Approximate values: calculated results with some random noise added.

If you need the interfacial segregation energy relative to bulk Si$_{0.75}$Ge$_{0.25}$ for interstitial chlorine at the interface of silicon grown on (001)-oriented Si$_{0.75}$Ge$_{0.25}$ (1.66 x 10^14 cm^-2) (remark: the alloy is an ordered stand-in), approximate r2SCAN gives about -0.1 eV.
The entry for P substituting for As at the In$_{0.5}$Al$_{0.5}$As/In$_{0.5}$Ga$_{0.5}$As(001) heterointerface (1.44 x 10^14 cm^-2) records the approximate r2SCAN interfacial segregation energy relative to bulk In$_{0.5}$Ga$_{0.5}$As as 0.0 eV.
With exchange and correlation described by approximate HSE06, the interfacial segregation energy relative to bulk In$_{0.5}$Al$_{0.5}$P for Mg in place of Al, Ga or In at the interface of In0.5Al0.5P on In0.5Ga0.5P(001) (1.55×10¹⁴ per cm²) is about -0.16 eV.
For substitutional Pb on the Ge site at the GaAs/Ge(110) interface (1.46 x 10^14 cm^-2), approximate r2SCAN gives the E$_{seg}$ (from bulk Ge) as about -0.17 eV.
Density functional theory with approximate HSE06 puts the interfacial segregation energy relative to bulk Si$_{0.75}$Ge$_{0.25}$ for interfacial Br_i in Si$_{0.75}$Ge$_{0.25}$/Si(001) (1.69 x 10^14 cm^-2) (remark: the alloy is an ordered stand-in) at 0.0 eV.
Turning to Se in place of N at the interface of Al0.25Ga0.75N on GaN(0001) (2.85×10¹⁴ per cm²), the approximate HSE06 interfacial segregation energy relative to bulk GaN amounts to about -0.02 eV.
If you need the E$_{seg}$ (from bulk Si) for substitutional Te on the Si site at the GaP/Si(001) interface (0.84 x 10^14 cm^-2), approximate r2SCAN gives -0.05 eV.
At the approximate HSE06 level, the interfacial segregation energy relative to bulk GaAs for interfacial Fe occupying Al or Ga lattice sites in the AlAs/GaAs(001) heterostructure (1.56 x 10^14 cm^-2) is about 0.1 eV.
The predicted interfacial segregation energy relative to bulk InP for interfacial N occupying As or P lattice sites in the In$_{0.5}$Ga$_{0.5}$As/InP(001) heterostructure (0.72 x 10^14 cm^-2), using approximate r2SCAN, is 0.01 eV.
[approximate r2SCAN] The interfacial segregation energy relative to bulk AlAs for interfacial Sn occupying Al or Ga lattice sites in the AlAs/GaAs(001) heterostructure (0.78 x 10^14 cm^-2) is about 0.0 eV.
When Te in place of Ge or Si at the interface of Si0.5Ge0.5 on Ge(001) (0.78×10¹⁴ per cm²) (remark: the alloy is an ordered stand-in) is treated with approximate r2SCAN, the interfacial segregation energy relative to bulk Si$_{0.5}$Ge$_{0.5}$ is about 0.1 eV.
As for C substituting for As at the Al$_{0.5}$Ga$_{0.5}$As/GaAs(001) heterointerface (1.56 x 10^14 cm^-2), the interfacial segregation energy relative to bulk Al$_{0.5}$Ga$_{0.5}$As with approximate HSE06 comes out at -0.06 eV.
Q: What is the approximate r2SCAN interfacial segregation energy relative to bulk GaSb for Ge substituting for Ga at the InAs/GaSb(001) heterointerface (1.33 x 10^14 cm^-2)? A: about -0.1 eV.
The interfacial segregation energy relative to bulk AlAs for interfacial Si occupying Al or Ga lattice sites in the AlAs/GaAs(001) heterostructure (0.78 x 10^14 cm^-2), according to approximate r2SCAN, is about -0.07 eV.
